compound	symmetry	functional	visible transmittance T_vis at a film thickness of 10 nm [%]
tetragonal AlCd2AgO4	I-42m, No. 121	ML-DFT (r2SCAN)	83.5
orthorhombic Al2Zr3Mg	Pnma, No. 62	ML-DFT (r2SCAN)	20.6
orthorhombic RhY	Pnma, No. 62	ML-DFT (r2SCAN)	20.7
tetragonal Mo4V3Nb	P4/mmm, No. 123	ML-DFT (r2SCAN)	15.5
Sr2GaBi4	I4/mmm	ML-r²SCAN+rVV10	34.9
LaFeCu2Ga4	R-3m	ML-DFT (r2SCAN)	23.5
TiCoNiAl	F-43m	ML-DFT (r2SCAN)	19.6
rhombohedral WIn2Hf4C7	R-3m, No. 166	ML-DFT (r2SCAN)	34.1
tetragonal InTaPd2	P4/mmm, No. 123	ML-DFT (r2SCAN)	34.8
YP4Al8	I4/mmm	ML-DFT (r2SCAN)	17.2
Zr2Ti2Ru	C2/m	ML-DFT (r2SCAN)	18.2
monoclinic Zn7Pt4Sr3	C2/m, No. 12	ML-DFT (r2SCAN)	30.1
rhombohedral NbTi2B6	R-3m, No. 166	ML-DFT (r2SCAN)	24.8
tetragonal Cu2Nb2Zr5HfP10	P4/mmm, No. 123	ML-DFT (r2SCAN)	29.9
Al4Ga3CuSn	P-3m1	ML-DFT (r2SCAN)	10.3
tetragonal Al9InMg2	P4/mmm, No. 123	ML-DFT (r2SCAN)	7.86
trigonal In5AgMg2	P-3, No. 147	ML-DFT (r2SCAN)	14.7
orthorhombic Sn8AgCo2	Cmmm, No. 65	ML-DFT (r2SCAN)	13.6
tetragonal GaZn3Mg4Sr2	P-4m2, No. 115	ML-DFT (r2SCAN)	39.9
tetragonal AlPdV4	P4/mmm, No. 123	ML-DFT (r2SCAN)	17.1
orthorhombic AlAu2Mg6	Immm, No. 71	ML-DFT (r2SCAN)	22.1
orthorhombic Ag9Ga3In2Sc2Sr3	Immm, No. 71	ML-DFT (r2SCAN)	30.6
monoclinic In3SnCu4Ba2	P2/m, No. 10	ML-DFT (r2SCAN)	37.2
hexagonal Ni9Sr5P7	P-6, No. 174	ML-DFT (r2SCAN)	38.9